compound; space group; functional; ideal solar cell efficiency η (thickness L = 0.5 μm, direct absorption) [%]
CaCo₂AsO₆; No. 146; ML-r2SCAN+U shifted to the HSE06 gap; 0.2
C₁₅H₁₂Cl₂N₂; No. 2; ML-r2SCAN+rVV10 shifted to the HSE06 gap; 0.1
C₅H₆N₄OCr; No. 15; ML-r2SCAN+rVV10 shifted to the HSE06 gap; 0.2
Na2CuTiO4; Pmmm; ML-r2SCAN+U shifted to the HSE06 gap; 0.7
orthorhombic ytterbium orthoaluminate; -; ML-r2SCAN shifted to the HSE06 gap; 0.0
Rb₂LiFeO₃; No. 67; ML-r2SCAN+U shifted to the HSE06 gap; 0.0
Y₂TeS₂; No. 164; ML-r2SCAN+rVV10 shifted to the HSE06 gap; 3.2
Cs₂N₂S; No. 15; ML-r2SCAN+rVV10 shifted to the HSE06 gap; 3.3
TlZrS₂I; No. 11; ML-r2SCAN+rVV10 shifted to the HSE06 gap; 18.7
Y3Ga4Ag4SbS14; P-1; ML-r2SCAN shifted to the HSE06 gap; 7.0
SrGe(GaO₃)₂; No. 148; ML-r2SCAN shifted to the HSE06 gap; 0.0
Ba₁₂Lu₂Ga₄O₂₁; No. 63; ML-r2SCAN+rVV10 shifted to the HSE06 gap; 0.0